Estimates, from a fitted model

For each compound: ML-estimated volume per atom [Å³ per atom]; ML-estimated formation enthalpy [eV atom⁻¹]; ML-estimated bulk modulus [GPa]; ML-estimated Debye temperature [K]
tetragonal Tb5Co5Al12Fe4Si6 (P4/mmm): 15.5 -0.59 121 479
Rb2Cs2Au10O17: 17.0 -0.58 59 200